# Approximate values from a learned model for known or invented materials (not first-principles results)

Task: estimate the ML-HSE result for Si₀.₇₆La₀.₂₄O₀.₉₈N₀.₆ glass (remark: a learned potential made the glass).
Answer: estimated E_gap (incl. tail states) 4.36 eV

Q: What does ML-r2SCAN+rVV10 give for Hf₇₀N₃₀ glass (density 2.268 g/cm³) (remark: a learned potential made the glass)?
A: The tensile modulus is 163 GPa.